Machine-learning estimates, not calculations

ML-estimated HSE06 run on polar orthorhombic HfO2, nearest-neighbor pair of Zr substituting for Hf and an Ag atom occupying a Hf site finished: binding energy (positive if they attract) (Ag_Hf(0) + Zr_Hf(0) → Ag_Hf–Zr_Hf(0)) = 0.06 eV